Surrogate-model predictions

## Ge, substitutional W on the Ge sublattice diffusing with a Ge vacancy with charge +2, diamond-cubic
surrogate r2SCAN results
kinetic barrier to long-range diffusion: 1.69 eV

## zinc-blende InP, -3 state of the N interstitial
estimated r2SCAN results
hopping barrier for long-range diffusion: 1.61 eV